A fitted model's guesses (not calculations)

## InP (indium phosphide) in F-43m, europium on the indium site, in the growth that favours it most
ML-r²SCAN+rVV10 with HSE06 band edges results
remark: further charges may be stable
ΔE_f(q = -1) with the Fermi energy at the VBM: 3.09 eV

## Ca5Hf10Si4O33 in C2/m
ML-r²SCAN shifted to the HSE06 gap results
V-number: 51.9

## MgZnSn2As4 in I-4, at 300 K
ML-r²SCAN results
specific-heat-weighted anharmonic phonon linewidth in percent of frequency: 0.76

## CsFeTe2 in P-31c
ML-r²SCAN+rVV10 shifted to the HSE06 gap results
E_onset (direct absorption, α = 1/μm): 1.54 eV

## BaNiTi2O6 in R3, at 300 K
ML-r²SCAN+U results
wavenumber below which vibrational modes carry 50% of the heat current: 56.1 cm-1

## Zr2V2Au in P4/mbm
ML-r²SCAN results
spectral reflectance R(λ) at 450 nm: 54.4 %

## tuite (tricalcium phosphate)
ML-r²SCAN results
vibrational Helmholtz energy A_vib at 50 K: 84.1 meV/atom

## Ba3Sr3In3P2Pt3 in Pnma
ML-r²SCAN results
quasi-static Q_LSPR (−ε_1/ε_2) at 633 nm: 0.00

## GaO in C2/m, at 300 K
ML-r²SCAN+rVV10 results
volumetric heat capacity at constant volume: 2.46 MJ/(m³ K)

## Cu4FeSi2S7 in P1
ML-r²SCAN results
log-log slope of magnetic moment versus volume: 0.15

## Y6CrO12 in R-3
ML-r²SCAN results
vibrational Helmholtz energy A_vib at 50 K: 60.9 meV/atom

## Sb3AsO2F14 in P1
ML-r²SCAN+U+rVV10 shifted to the HSE06 gap results
long-wavelength limit of the optical refractive index n_∞: 1.516

## Li2Ti4B3AsO15 in C2/c
ML-r²SCAN shifted to the HSE06 gap results
long-wavelength refractive-index anisotropy: 0.112

## YSc2Te4 in C2/m
ML-r²SCAN+rVV10 results
interband imaginary permittivity ε″ at 0.5 eV: 6.9

## NaSn4Se5 in I4/mmm
ML-r²SCAN+rVV10 results
E_coh per atom: 3.41 eV/atom

## YMgBaSe4 in Imma
ML-r²SCAN+rVV10 results
vibrational zero-point energy: 24.9 meV/atom

## Y9Al2Zn2Pd4 in C2/m
ML-r²SCAN results
dip position in the reflection spectrum: 429 nm

## LaAuZn in P-6m2
ML-r²SCAN results
ρλ along the most favorable axis: 12.6 ×10⁻¹⁶ Ω m²

## Mo2PtPbSeO11 in P21
ML-r²SCAN+U+rVV10 results
magnetic energy difference ΔE = E_other − E_FM (lowest-energy other order): -2 meV per magnetic atom

## Ca3Mg3Sn8 in Immm
ML-r²SCAN results
interband imaginary permittivity ε″ at 2 eV: 25.0

## Sc4SiP in P21/m
ML-r²SCAN results
formation energy with SOC: -0.90 eV/atom

## RbY5Se8 in C2/m, at 300 K
ML-r²SCAN+rVV10 results
volumetric heat capacity at constant volume: 1.34 MJ/(m³ K)

## Y2Co12P7 in P-6
ML-r²SCAN results
transport spin polarization: 63 %

## ReC2 in P6222
ML-r²SCAN results
minimum reflectance of the dip: 40.3 %

## Na2Sb(SeO4)F3 in Cmce
ML-r²SCAN results
energy separation to the next conduction band: 0.02 eV

## LaBiO3 in C2/c
ML-r²SCAN shifted to the HSE06 gap results
long-wavelength limit of the optical refractive index n_∞: 2.05

## MnPdPtBi in F-43m
ML-r²SCAN results
log-log slope of magnetic moment versus volume: 0.32

## ScGaAl in I41/amd
ML-r²SCAN results
minimum reflectance of the dip: 49.9 %

## Ga4Zn3In in R-3m
ML-r²SCAN results
average imaginary part of the interband relative permittivity (800–2500 nm): 72.6

## RbAc3Tl9Bi7Te18Se2 in C2/m
ML-r²SCAN+SOC results
VB spin splitting: 0.00 meV

## Y6TiBi2 in P-62m
ML-r²SCAN+rVV10 results
spectral reflectance R(λ) at 650 nm: 47.8 %

## IrSn3 in Cmce
ML-r²SCAN results
interband imaginary permittivity ε″ at 0.5 eV: 44.9